Estimated by a model fitted to DFT

surrogate r2SCAN+rVV10 run on MgF2 (101) [P4_2/mnm] covered by Ni3Se2 (11-20) [R32] (remark: this method failed a lab check: work of separation) finished: work of separation (WoS) = 0.59 J/m^2
surrogate r2SCAN+rVV10 run on Ir3Si (101) [I4/mcm] covered by Ti3SiC2 (0001) [P6_3/mmc] finished: work of separation (WoS) = 6.18 J/m^2
surrogate r2SCAN+rVV10 run on MgSe2 (110) [Pa-3] covered by IrO2 (110) [P4_2/mnm] (remark: this method failed a lab check: work of separation) finished: work of separation (WoS) = 2.53 J/m^2
surrogate r2SCAN+rVV10 run on K2PdCl6 (110) [Fm-3m] covered by ZnS (110) [F-43m] finished: work of separation (WoS) = 0.21 J/m^2
surrogate r2SCAN+rVV10 run on Co (110) [Fm-3m] covered by Nb3Sn (110) [Pm-3n] finished: work of separation (WoS) = 4.53 J/m^2
surrogate r2SCAN+rVV10 run on SrHg (111) [Pm-3m] covered by NbSb2 (20-1) [C2/m] finished: work of separation (WoS) = 1.42 J/m^2
surrogate r2SCAN+rVV10 run on PtSn (10-10) [P6_3/mmc] covered by YPt2 (100) [Fd-3m] finished: work of separation (WoS) = 2.77 J/m^2
surrogate r2SCAN+rVV10 run on Fm-3m MgSe(100) on P-3m1 Pr2O2S(01-11) finished: work of separation (WoS) = 0.92 J/m^2
surrogate r2SCAN+rVV10 run on YbHg (110) [Pm-3m] covered by CoPt (100) [P4/mmm] finished: work of separation (WoS) = 3.54 J/m^2
surrogate r2SCAN+rVV10 run on Sn (101) [I4_1/amd] covered by ScAl3 (111) [Pm-3m] finished: work of separation (WoS) = 1.66 J/m^2
surrogate r2SCAN+rVV10 run on ThP (100) [Fm-3m] covered by ScPt3 (100) [Pm-3m] finished: work of separation (WoS) = 3.37 J/m^2
surrogate r2SCAN+rVV10 run on Nb4O5 (101) [P4_2/nmc] covered by Hf2Si (101) [I4/mcm] finished: work of separation (WoS) = 3.55 J/m^2